## tetragonal ordered CuIn0.5Al0.5Te2 (I-4), Se(Te) defect, defect formation energy minimized over growth conditions
ML-r²SCAN+rVV10 with HSE06 band edges results
remark: further charges may be stable
formation energy with Fermi level in mid gap: 0.24 eV

## InTa7O19 (P-6c2), interstitial Cu
an ML model of the study of a defect (r²SCAN, against HSE06's band edges) results
remark: further charges may be stable
defect's formation energy in mid-gap, under the growth that favours it: -0.69 eV

## trigonal MgB2C2 (P-3m1), C(i) defect, defect formation energy minimized over growth conditions
ML-r²SCAN with HSE06 band edges results
remark: further charges may be stable
formation energy with Fermi level in mid gap: 4.52 eV

## rhombohedral zinc metatitanate (R-3), Zn(i) defect, defect formation energy minimized over growth conditions
ML-r²SCAN with HSE06 band edges results
remark: further charges may be stable
formation energy with Fermi level in mid gap: 0.05 eV